Surrogate-model predictions

At the estimated HSE06 level, migration of the Cr interstitial in SiO₂ in P3₂21, trigonal (α-quartz, singly positive) shows a migration barrier of 0.35 eV.
At the ML-predicted HSE06 level, Al on Si's site next to Be on Si's site in diamond cubic Si in Fd-3m shows a binding energy (positive if they attract) (Al_Si(-1) + Be_Si(-2) + 2 h⁺ → Al_Si–Be_Si(-1)) of 0.32 eV.
According to ML-estimated HSE06, the (Ca_Hf + Beᵢ) complex in ferroelectric orthorhombic HfO₂ has a binding energy (positive if they attract) (between neutral defects) of 7.59 eV.
At the surrogate HSE06 level, Al on Hf's site next to Ge on Si's site in HfSiO4 in I41/amd shows a binding energy (positive if they attract) (Al_Hf(0) + Ge_Si(0) → Al_Hf–Ge_Si(0)) of 0.34 eV.
According to ML-estimated HSE06, Fe on Zr's site next to Mn on Zr's site in monoclinic ZrO2 in P21/c has a binding energy (positive if they attract) (Fe_Zr(-1) + Mn_Zr(0) → Fe_Zr–Mn_Zr(-1)) of 0.18 eV.
At the ML-estimated HSE06 level, the (Ga_Al + Nb_Al) complex in θ-Al₂O₃ in C2/m, monoclinic (remark: shallow levels aren't counted) shows a transition level above valence band (+1/0) of 4.3 eV.
At the ML-predicted HSE06 level, C on Be's site next to W on Be's site in wurtzite BeO in P63mc shows a binding energy (positive if they attract) (C_Be(-2) + W_Be(-1) → C_Be–W_Be(-3)) of 2.86 eV.
According to ML-HSE06, Sb on In's site next to Si on O's site in InGaZnO4 in P2/m (an ordered alloy) (remark: shallow levels aren't counted) has a transition level above valence band (+1/0) of 1.83 eV.
According to ML-estimated HSE06, the (Hf_O + Cuᵢ) complex in ordered Hf₀.₅Zr₀.₅O₂ in Pc, monoclinic (an ordered alloy) has a binding energy (positive if they attract) (Hf_O(0) + Cu_i(-1) → Hf_O–Cu_i(-1)) of 1.64 eV.
At the estimated HSE06 level, interstitial C next to interstitial H in wurtzite AlN in P63mc shows a binding energy (positive if they attract) (C_i(0) + H_i(+1) → C_i–H_i(+1)) of 1.68 eV.
According to ML-HSE06, Re on Ga's site next to interstitial Ga in wurtzite GaN in P63mc has a binding energy (positive if they attract) (Re_Ga(+2) + Ga_i(+3) → Re_Ga–Ga_i(+5)) of -2.04 eV.
At the ML-predicted HSE06 level, S migration by the interstitial mechanism in Y2O3 in Ia-3 (bixbyite, charge -2) shows a migration barrier of 1.7 eV.
According to ML-estimated HSE06, Be replacing Si next to vanadium replacing C in 4H-SiC (remark: shallow levels aren't counted) has a transition level above valence band (+2/+1) of 0.26 eV.
At the ML-r2SCAN level, Ga-vacancy-assisted migration of Ga-site Fe in GaAs in F4̄3m, cubic (zinc-blende, doubly positive) shows a migration barrier of 2.42 eV.
At the ML-predicted HSE06 level, the (In_Ti + Cᵢ) complex in anatase (TiO₂) shows a binding energy (positive if they attract) (between neutral defects) of 3.03 eV.
At the surrogate HSE06 level, the (O_N + Feᵢ) complex in β-Si₃N₄ in P6₃/m, hexagonal shows a binding energy (positive if they attract) (Fermi level at the conduction band's bottom) of 0.68 eV.
According to surrogate HSE06, the (Cuᵢ + Oᵢ) complex in β-Ga₂O₃ has a binding energy (positive if they attract) (Cu_i(+1) + O_i(-2) → Cu_i–O_i(-1)) of 1.46 eV.
According to ML-estimated r2SCAN, O-vacancy-assisted migration of O-site C in ZrSiO₄ in I4₁/amd, tetragonal (zircon-type, net charge 0) has a migration barrier of 2.25 eV.
At the ML-predicted HSE06 level, the (Zn_W + Coᵢ) complex in 2H-WSe₂ (remark: shallow levels aren't counted) shows a transition level above valence band (-1/-2) of 0.86 eV.
At the estimated HSE06 level, the (Cd_Si + N_O) complex in Si₂N₂O in Cmc2₁, orthorhombic shows a binding energy (positive if they attract) (Cd_Si(0) + N_O(0) → Cd_Si–N_O(0)) of 1.54 eV.
According to ML-HSE06, C on Si's site next to Hf on Si's site in zinc-blende SiGe in F-43m (an ordered alloy) has a binding energy (positive if they attract) (C_Si(0) + Hf_Si(0) → C_Si–Hf_Si(0)) of 0.23 eV.
At the ML-predicted HSE06 level, Mg on Mo's site next to Y on Mo's site in 2H-MoS2 in P63/mmc shows a binding energy (positive if they attract) (Mg_Mo(0) + Y_Mo(-1) → Mg_Mo–Y_Mo(-1)) of 1.04 eV.
At the surrogate HSE06 level, Cr migration by the vacancy mechanism in C in Fd-3m (diamond-cubic, on C's site, paired with a vacancy of C, charge +1) shows a migration barrier of 8.13 eV.
According to estimated HSE06, Mg on B's site next to a vacancy of B in h-BN in P63/mmc has a binding energy (positive if they attract) (Mg_B(-1) + v_B(-2) → Mg_B–v_B(-3)) of 0.4 eV.
At the surrogate r2SCAN level, migration of the O interstitial in AlAs in F4̄3m, cubic (zinc-blende, net charge 0) shows a migration barrier of 2.13 eV.
At the ML-estimated HSE06 level, Ga on Zn's site next to interstitial C in wurtzite ZnO in P63mc shows a binding energy (positive if they attract) (Ga_Zn(+1) + C_i(0) → Ga_Zn–C_i(+1)) of 0.06 eV.
According to ML-estimated HSE06, the (S_P + Liᵢ) complex in zinc blende GaP has a binding energy (positive if they attract) (S_P(+1) + Li_i(+1) + 2 e⁻ → S_P–Li_i(0)) of -0.09 eV.
According to ML-HSE06, the (Hᵢ + Niᵢ) complex in Ge-I has a binding energy (positive if they attract) (H_i(+1) + Ni_i(0) → H_i–Ni_i(+1)) of 0.31 eV.
At the estimated HSE06 level, the (Nb_Sn + S_O) complex in rutile SnO₂ shows a binding energy (positive if they attract) (Fermi level at the valence band's top) of -0.91 eV.
At the ML-predicted HSE06 level, the (Cl_S + Niᵢ) complex in cubic ZnS (remark: shallow levels aren't counted) shows a transition level above valence band (+3/+2) of 0.18 eV.
According to estimated HSE06, the (Si_O + Vac_O) complex in bixbyite In₂O₃ has a binding energy (positive if they attract) (Si_O(0) + v_O(+2) → Si_O–v_O(+2)) of 0.87 eV.
According to ML-HSE06, the (Sc_La + Beᵢ) complex in A-La₂O₃ (remark: shallow levels aren't counted) has a transition level above valence band (+2/0) of 4.05 eV.